In place of calculations or measurements, all entries below give a machine-learned model's estimate of what the named method would yield. Some random noise has been added.

Question: For Ru occupying one Mo site in the first coordination shell of an interstitial Mn atom in bulk 2H-MoS2 (remark: all defects neutral), what is the defect-defect binding energy in surrogate HSE06? Answer: 1.6 eV.
The defect-defect binding energy that surrogate HSE06 assigns to a vacant N site directly beside La on the Al sublattice in wurtzite AlN (remark: all defects neutral) is 1.40 eV.
Next is BAs (F-43m) with one S atom in an interstitial position sitting right next to the Al_i defect, where surrogate HSE06 puts the neutral complex binding energy at 1.19 eV.
Using surrogate HSE06, we find that the defect-pair binding energy for Sb on the O sublattice as a nearest neighbour of substitutional Sb on the In site in crystalline InGaZnO4, with Ga and Zn ordered in rows (remark: all defects neutral) is about 1.55 eV.
[surrogate HSE06] The pair dissociation energy (energy needed to split the neutral pair into isolated neutral defects) for Ni substituting for Ge adjacent to substitutional Pt on the Ge site in quartz-type GeO2 is 2.0 eV.
Question: For the NbGe2/Ge(110) heterointerface hosting Mg substituting for Ge (remark: an idealized interface), what is the interfacial dopant segregation energy in surrogate r2SCAN? Answer: -1.71 eV.
For reference, the surrogate HSE06 defect-defect binding energy for zinc-blende CdTe containing a single Pt interstitial and the Mn interstitial as nearest neighbours (remark: all defects neutral) is 1.6 eV.
The entry for the Pt3Ga/Si(001) heterointerface hosting Sb substituting for Si (remark: an idealized interface) records the surrogate r2SCAN interfacial segregation energy (energy at the preferred interface site, taking the semiconductor interior as zero) as -1.14 eV.
The surrogate r2SCAN data give the minimum segregation energy (interface minus semiconductor interior, at the most favourable site) for an extra N atom between lattice sites at the buried interface of Cd (hcp)-covered Si(111) (remark: an idealized interface) as -1.0 eV.
Method: surrogate HSE06; property: incremental binding energy (separate cluster and interstitial minus the combined complex, all neutral); structure: the Ta interstitial trapped by a complex of one vacancy and two Se on adjoining lattice sites in germanium; value: 2.53 eV.
In this work, the bulk-to-interface transfer energy (dopant energy at the best interface site minus that in the semiconductor) for the ScRh3/Si(110) heterointerface hosting the Ta_i defect (remark: an idealized interface) at the surrogate r2SCAN level is -3.03 eV.
Estimated solute segregation energy (energy with the dopant at its preferred interface site less that with it in the semiconductor) for substitutional Te on the Si site at the Si(001) face beneath a layer of YH2 (remark: an idealized interface) (surrogate r2SCAN): about -2.7 eV.
Entry for a single Te atom replacing O with one B atom in an interstitial position as its nearest neighbour in Si2N2O: surrogate HSE06 complex binding energy (sum of the two neutral formation energies minus that of the neutral pair) = about -0.1 eV.
